# Predictions of a model fitted to DFT

ML-r²SCAN run on Ba2SrTiGe2O9 (space group P21, no. 4) finished: linear birefringence = 0.053
ML-r²SCAN run on Tl2(Se2O5)(SeO3)2 (space group C2/c, no. 15) finished: linear birefringence = 0.184
ML-r²SCAN run on Rb2PdF4 (space group C2/m, no. 12) finished: linear birefringence = 0.070
ML-r2SCAN+U and HSE06 run on Cr4V4O11 (space group Pm, no. 6) finished: linear birefringence = 0.295
ML-HSE run on Na2PbO3 (space group C2/c) finished: linear birefringence = 0.251
ML-r2SCAN+U and HSE06 run on SrMo3O6(PO4)2 (space group P21/m, no. 11) finished: linear birefringence = 0.194
ML-r2SCANh, of the electrons alone, at long wavelengths run on MgZnAl4S8 (space group F-43m) finished: linear birefringence = 0.000
ML-r2SCAN and r2SCAN+rVV10 run on ScGeSe3 (space group P-31m, no. 162) finished: linear birefringence = 0.596
ML-r²SCAN run on Y3Al3Te2SO6 (space group Pba2, no. 32) finished: linear birefringence = 0.191
ML-r2SCAN, of the electrons alone, at long wavelengths run on Ca2Be20Cd3O25 (space group P1, no. 1) finished: linear birefringence = 0.035
ML-r2SCAN and r2SCAN+rVV10 run on AgInSnTe4 (space group Pmm2) finished: linear birefringence = 0.101
ML-HSE run on YYbO3 (space group C2/c) finished: linear birefringence = 0.030
ML-r²SCAN run on NaSr4Ge4N8F (space group P4nc, no. 104) finished: linear birefringence = 0.036
ML-r2SCAN, of the electrons alone, at long wavelengths run on Cd(HSO4)2 (space group P21/c, no. 14) finished: linear birefringence = 0.039
ML-r²SCAN run on Ra3SrTh4Te6O6 (space group Imm2, no. 44) finished: linear birefringence = 0.252
ML-r²SCAN run on ordered Ta1.8Nb0.2O5 (space group I-4, no. 82) finished: linear birefringence = 0.059
ML-HSE run on BaSc2(SeO3)4 (space group P2/c, no. 13) finished: linear birefringence = 0.097
ML-r2SCAN+rVV10 and PBEsol+U run on Rb2PuCl5 (space group Pnma, no. 62) finished: linear birefringence = 0.041
ML-HSE run on ScPSe4 (space group P-1, no. 2) finished: linear birefringence = 0.450
ML-HSE06, of the electrons alone, at long wavelengths run on YHfAsO6 (space group P212121, no. 19) finished: linear birefringence = 0.056
ML-HSE run on CsNaThO3 (space group P21/m, no. 11) finished: linear birefringence = 0.116
ML-r2SCAN0, of the electrons alone, at long wavelengths run on Ba2Zn(BO3)2 (space group C2/m, no. 12) finished: linear birefringence = 0.102
ML-HSE06, of the electrons alone, at long wavelengths run on SrAl2As2O7 (space group R32, no. 155) finished: linear birefringence = 0.098
ML-HSE06, of the electrons alone, at long wavelengths run on CsTl4InAl4Si5O20 (space group P-4, no. 81) finished: linear birefringence = 0.014